Estimated by a model fitted to DFT

Formula & Method & Remark & Ideal work of separation (W_sep) [J m-2] \\
\hline
film of Ir (001) on MgB2 (10−11) & estimated r2SCAN+rVV10 & this method has passed no lab check, and failed one on pairs that react & 4.56 \\